Properties predicted by machine learning for materials that may not exist (not calculations).

barium zinc fluoride [#139] by ML-DFT-r2SCAN → effective mass of a hole (m*$_{h}$) 2.33 m_0
amorphous Th$_{24}$Si$_{20}$O$_{13}$H$_{43}$ (density 2.539 g/cm³) by ML-DFT-r2SCAN (remark: a learned potential made the glass) → ε(0) 17.4
Ag$_{3}$Zn$_{13}$ [#38], (010) surface by ML-DFT-r2SCAN → surface energy σ 0.85 J/m²
GdN [Fm-3m], Gd migration by the interstitial mechanism, charge: 3, path: the easiest by ML-r2SCAN on a learned potential's paths → barrier height for migration 1.17 eV
LiMgFe [#194], (10-10) surface by ML-DFT-r2SCAN → work function Φ 3.07 eV
monoclinic LuNbO$_{4}$(010) on monoclinic ScNbO$_{4}$(010) by ML-r2SCAN+rVV10 with HSE06 band edges → ΔE$_{v}$ (film relative to the substrate) -0.15 eV
Ti5WCo6 [Imm2] by ML-DFT-r2SCAN → plasma frequency ω$_{p}$ 3.05 eV
niobium oxide phosphate [#9] by ML-DFT-PBEsol → formation enthalpy -2.47 eV/atom
Fr$_{2}$LiBa$_{2}$W$_{2}$O$_{8}$(AsO$_{4}$) [#2] by ML-r2SCAN0 → static k value 7.5
scandium orthoborate [#15], (011) surface by ML-DFT-r2SCAN → valence band maximum below the vacuum level 7.18 eV
MnGa$_{6}$PO$_{14}$ [#140], (100) surface by ML-r2SCAN+rVV10 → valence band maximum below the vacuum level 7.25 eV
Rb$_{2}$BaCr$_{2}$O$_{8}$ [#166] by ML-DFT-HSE06 → predicted E$_{g}$ 4.46 eV
InSb$_{3}$Te$_{6}$ [#166] by ML-r2SCAN+rVV10 → predicted E$_{g}$ 0.00 eV
LaPd5Pt4 [P4/mmm] by ML-DFT-r2SCAN → formation enthalpy -0.37 eV/atom
Tl(0001)/scheelite-type LiYF$_{4}$(101) stack by ML-r2SCAN+rVV10 with HSE06 band edges → n-type barrier height 3.47 eV
FeGeO [#38], (101) surface by ML-DFT-r2SCAN → surface energy σ 0.56 J/m²
VNi$_{3}$/AlGaN$_{2}$(0001) Schottky junction by ML-DFT-r2SCAN → γ$_{int}$ 2.01 J/m²
Cu$_{3}$Au(111)/Al$_{2}$O$_{3}$(01−12) (corundum type) stack by ML-r2SCAN+rVV10 (remark: this method failed a lab check) → separation work 1.07 J/m²
TiAl(101)/orthorhombic perovskite-type YAlO$_{3}$(001) stack by ML-r2SCAN+rVV10 (remark: this method failed a lab check) → separation work 1.88 J/m²
interface of La$_{x}$Bi$_{1-x}$InO$_{3}$ (x = 0.5) with PbHf$_{x}$Sn$_{1-x}$O$_{3}$ (x = 0.25), (001) orientation, at the in-plane lattice constant of PbHfO$_{3}$ by an ML model of a dielectric-dependent hybrid with spin–orbit coupling (remark: this method failed a lab check) → ΔE$_{c}$ (second layer relative to the first layer) -0.45 eV
MgRh2PdC [P4/mmm] by ML-DFT-HSE06 → predicted E$_{g}$ 0.00 eV
Sr$_{3}$InP$_{3}$ [#15] by ML-r2SCAN+rVV10 → predicted E$_{g}$ 1.44 eV
Li$_{3}$CuS$_{2}$ [#72], (110) surface by ML-r2SCAN+rVV10 → surface energy σ 0.56 J/m²
Cs$_{2}$LaReN$_{4}$ [#11] by ML-DFT-r2SCAN → ion-clamped dielectric constant (r²SCAN) 4.58
Ge/Si0.75Ge0.21875Sn0.03125 on Si0.5Ge0.5(001) by ML-HSE06 with spin–orbit coupling (remark: this method failed a lab check) → ΔE$_{v}$ (first layer relative to the second layer) 0.65 eV
P63/mmc BN(0001) on Cmcm AgCuS(100) by ML-r2SCAN+rVV10 with HSE06 band edges → ΔE$_{v}$ (film relative to the substrate) -1.76 eV
scandium oxide fluoride [#65] by ML-r2SCAN+U → modulus of elasticity in shear 64 GPa
P63/mmc Zr(0001) on I41/amd Mg2NF(001) by ML-r2SCAN+rVV10 with HSE06 band edges (remark: this method failed a lab check) → n-type barrier height 0.98 eV
Na$_{4}$Cu$_{2}$TiZrO$_{8}$ [#2] by ML-HSE06, on the structure from r2SCAN+U → electronic dielectric constant 3.88
Sr$_{6}$PrGa(BO$_{3}$)$_{6}$ [#148] by ML-DFT-r2SCAN → electronic dielectric constant 3.11
cubic TaN(100) deposited on cubic Cu$_{3}$TaS$_{4}$(110) by ML-r2SCAN+rVV10 with HSE06 band edges (remark: this method failed a lab check) → n-type barrier height 0.93 eV
Tl(0001)/rock salt-type SrO(110) stack by ML-r2SCAN+rVV10 (remark: this method failed a lab check) → separation work 0.92 J/m²